Predictions of a model fitted to DFT for known or invented materials (not first-principles results)

AgBa2H6Rh in P-3m1, #164 was studied in ML-r2SCAN, where its hole effective mass equals 0.93 m0.
Within ML-r2SCAN, CrCu2Se6Zr2 in P-1, #2 is found to have a hole effective mass of 0.92 m0.
Within ML-r2SCAN, CdCs2F5K in P-1, #2 is found to have a hole effective mass of 5.8 m0.
CH5N5S in Fdd2, #43 was studied in ML-r2SCAN+rVV10, where its hole effective mass equals 8.5 m0.
Cl6InTeTl in P312, #149 was studied in ML-r2SCAN+rVV10, where its hole effective mass equals 2.43 m0.
BrCs3H2 in P-3m1, #164 was studied in ML-r2SCAN+rVV10, where its hole effective mass equals 2.11 m0.
Within ML-r2SCAN, HfO6PdSr2 in P21/c, #14 is found to have a hole effective mass of 3.5 m0.
Within ML-r2SCAN+U, As2CrLiO7 in C2, #5 is found to have a hole effective mass of 10.7 m0.